Estimated by a model fitted to DFT

Compound; Method; Remark; Work of separation [J/m2]
γ′-Cu3Al(021)/tetragonal AcOBr(001) junction; ML-r²SCAN+rVV10; this method failed a lab check: work of separation; 0.31
tetragonal Fe2B(001)/hexagonal CrSb(0001) junction; ML-r²SCAN+rVV10; -; 3.61
B-ended MgB2(10−14) (aluminium diboride structure) with an Al3Sc(111) overlayer; ML-r²SCAN+rVV10; this method has passed no lab check, and failed one on pairs that react; 1.94
monoclinic TaSb2(10-1)/cubic VN(100) junction; ML-r²SCAN+rVV10; -; 1.1
monoclinic Co2Al9(001)/fcc Cu(110) junction; ML-r²SCAN+rVV10; -; 3.19
InSe(0001) [P-6m2]/cubic Rb2TeCl6(111) junction; ML-r²SCAN+rVV10; -; 0.2
cubic TiW(110) [bcc (110)]/cubic ScNiBi(110) junction; ML-r²SCAN+rVV10; this method failed a lab check: work of separation; 3.5
orthorhombic Pt2Ge3(100)/cubic C(110) junction; ML-r²SCAN+rVV10; this method failed a lab check: work of separation; 3.54
P-3m1 CaMg2Bi2(0001) on P63/mmc Na3P(0001); ML-r²SCAN+rVV10; -; 1.21
P63/mmc AuSn(0001) on Amm2 SrNb6O16(010); ML-r²SCAN+rVV10; this method failed a lab check: work of separation; 0.82
anti-ThCr2Si2-type La2BiO2(103)/CsCl-type ThTe(110) junction; ML-r²SCAN+rVV10; -; 1.28
cubic CoSi2(110)/hexagonal Tc(10-11) junction; ML-r²SCAN+rVV10; -; 4.74
rhombohedral Ba2BiSbO6(01-12)/tetragonal GeO2(110) junction; ML-r²SCAN+rVV10; -; 0.92
trigonal V6C5(0001)/hexagonal Ta2AlC(0001) junction; ML-r²SCAN+rVV10; -; 6.48
hexagonal GaS(0001)/hexagonal BeO(11-20) junction; ML-r²SCAN+rVV10; -; 0.3
rhombohedral Te4O9(0001)/cubic SiC2N4(111) junction; ML-r²SCAN+rVV10; -; 0.97
CsCl-type YbIn(111)/hexagonal Mg(0001) junction; ML-r²SCAN+rVV10; -; 1.61
monoclinic Pt5Se4(001)/orthorhombic Ta3S2(010) junction; ML-r²SCAN+rVV10; -; 0.46
hexagonal YGa2(10-11)/rhombohedral RbLuSe2(0001) junction; ML-r²SCAN+rVV10; this method failed a lab check: work of separation; 0.33
orthorhombic TcP3(100)/rock-salt MgO(100) junction; ML-r²SCAN+rVV10; -; 0.56
I41/amd Sn(101) on Pnnm Ti2Se(010); ML-r²SCAN+rVV10; -; 2.22
cubic YbHg(110)/cubic Nb3Pt(110) junction; ML-r²SCAN+rVV10; -; 3.04
bcc W(111)/rhombohedral RbYS2(10-11) junction; ML-r²SCAN+rVV10; this method failed a lab check: work of separation; 1.02
cubic Fe(110)/hexagonal Nb2AlC(0001) junction; ML-r²SCAN+rVV10; -; 5.18